Properties predicted by machine learning for real and hypothetical materials (not simulated directly)

We ran ML-r2SCAN on tetragonal intermetallic CeRhNi3 [I4mm] and found that its modulus of elasticity in shear is 52 GPa.